Estimates for ideal, clean interfaces

* Re(0001)/Ta2Si(101): estimated r2SCAN+rVV10 (remark: this method has passed no lab check, and failed one on pairs that react) interfacial work of separation 4.9 J/m^2
* SrSi6N8(100)/HfGeO4(001) interface: estimated r2SCAN+rVV10 interfacial work of separation 2.7 J/m^2
* VB2(10-11)/WS2(0001) interface: estimated r2SCAN+rVV10 (remark: this method failed a lab check: work of separation) interfacial work of separation 0.4 J/m^2
* Mo2N(100)/YGe(001) interface: estimated r2SCAN+rVV10 interfacial work of separation 2.2 J/m^2